Estimated by a model fitted to DFT

Compound & Theory & Ideal work of separation (W_sep) [J/m²] \\
\hline
Cmcm ScGe(111) on Cmcm SrSn(010) & surrogate r2SCAN+rVV10 & 1.1 \\